Rough figures, taken from calculations and perturbed at random

| Formula | System | Theory | Remark | Result |
|---|---|---|---|---|
| polar orthorhombic HfO2 | single Ta atom replacing Hf and the N_O substitutional defect side by side | approximate HSE06 | some electrons of N_O–Ta_Hf(-3) may be the host's own | binding energy (positive if they attract) (N_O(-1) + Ta_Hf(-2) → N_O–Ta_Hf(-3)) 0.06 eV |
| monoclinic ZrO2 | Ga on Zr's site next to Nb on Zr's site | approximate HSE06 | - | energy lowering upon pairing, Ga_Zr(0) + Nb_Zr(+1) → Ga_Zr–Nb_Zr(+1) 0.11 eV |
| wurtzite GaN | Fe_Ga-In_Ga pair | approximate HSE06 | - | binding energy of the complex formed via Fe_Ga(-1) + In_Ga(0) → Fe_Ga–In_Ga(-1) 0.08 eV |
| diamond cubic Si | P atom occupying a Si site paired with an extra, interstitial C atom | approximate HSE06 | - | Fermi-level-dependent binding energy at the conduction band's bottom 1.67 eV |